Properties predicted by machine learning for possibly hypothetical materials

Calculations on glassy (GeO2)0.326(HfO2)0.304(SiO2)0.283(Al2O3)0.087 with ML-r²SCAN+rVV10 (remark: a learned potential made the glass) yield a ΔEf of -2.79 eV/atom.
With ML-r²SCAN+rVV10 with HSE06 band edges, we obtain for YSi2(10-11) (P6/mmm) on a K2Te(111) (Fm-3m) substrate (remark: this method failed a lab check) a Schottky barrier Φn of 1.11 eV.
Calculations on the (010) surface of La2NbIr (Pnma) with ML-RPBE yield an adsorption energy of CO calculated with the RPBE functional of -2.25 eV.
Calculations on BaTiO3/PbHfO3, strained to LaScO3 (001) with an ML model of a dielectric-dependent hybrid + spin-orbit coupling (remark: this method failed a lab check) yield a conduction band step from the first layer to the second layer of 0.67 eV.
With an ML model of an optimally tuned hybrid with spin-orbit coupling, we obtain for RbSbTe2 (P-1) an estimated bandgap energy of 1.67 eV.
With ML-r²SCAN, from the Fermi surface, we obtain for Sc9Ti16N30 (C2/m) a ⟨ħω_p⟩ of 1.82 eV.
With ML-r²SCAN+rVV10, we obtain for K(110) (Im-3m) on top of CuGaSe2(110) (I-42d) (remark: this method failed a lab check) an interface separation energy of 0.86 J/m^2.
Calculations on amorphous Ta-doped SiO2 (2 cation % Ta) with an ML model of a learned potential yield a mass density of 2.28 g/cm^3.
Calculations on Rb2Mg3SiP4 (C222) with ML-r²SCAN yield a hole mass of 1.06 m₀.
With ML-r²SCAN+U+rVV10 and HSE06, we obtain for Ta2VF12 (P-1) a high-frequency dielectric constant of 2.29.
Calculations on Y3Sc5S12 (011) (P2_1/m) (from the bulk band edges) with ML-HSE yield an ionization potential of 6.52 eV.
With ML-r²SCAN+rVV10, we obtain for glassy (Nb2O5)0.422(Ta2O5)0.302(ZrO2)0.276 (remark: a learned potential made the glass) a mass density of 5.56 g/cm^3.
Calculations on the a-HfO2/AuW interface with ML-r²SCAN (remark: a learned potential made the glass; this method failed a lab check) yield an eWF of 4.38 eV.
With ML-r²SCAN, we obtain for K2Zn2ZrS5 (C2/m) an isotope-pure κph at room temperature, averaged over directions (BTE, r2SCAN) of 1.53 W/m·K.
Calculations on the (110) surface of SnS (Cmc21) with ML-r²SCAN yield a γ_surf of 0.22 J/m^2.
Calculations on C20H16HgN6O10 (P-1) with ML-r²SCAN+rVV10 yield an estimated bandgap energy of 2.35 eV.
With ML-r²SCAN+rVV10, we obtain for Zn(0001) bonded to Pt2Si(100) (remark: this method failed a lab check) a work of interfacial separation per unit area of 2.17 J/m^2.
With ML-r²SCAN+rVV10, we obtain for BeGa5SbTeSe4 (P2_1) (calculated at 300 K) a lattice thermal conductivity without isotope scattering of 9.4 W/m·K.
Calculations on Au(001) bonded to Ti-terminated CaTiO3(010) with ML-r²SCAN+rVV10 (remark: this method failed a lab check) yield a work of interfacial separation per unit area of 0.89 J/m^2.
With ML-r²SCAN with HSE06 band edges, we obtain for Mg incorporated on the Cu sublattice (MgCu) in Na2Cu4S3 (C2/m) (in the growth limit that most favours this defect) (remark: further charges may be stable) a formation energy for EF in the middle of the band gap of 1.30 eV.
Calculations on Sn incorporated on the Te sublattice (SnTe) in TeO2 (Pbca) (in the growth limit that most favours this defect) with ML-r²SCAN+rVV10 with HSE06 band edges (remark: further charges may be stable) yield a formation energy for EF in the middle of the band gap of 2.21 eV.
With ML-r²SCAN+rVV10 with HSE06 band edges, we obtain for HfW2(110) (Fd-3m) on a ZrSe3(001) (P2_1/m) substrate (remark: this method failed a lab check) a Schottky barrier Φn of -0.05 eV.
Calculations on SrSnF6 (12-32) (R-3) (from the bulk band edges) with ML-HSE yield an ionization potential of 11.46 eV.
With ML-r²SCAN+rVV10, we obtain for Mg4Sn2Se9 (021) (Pbam) an ionization potential of 5.62 eV.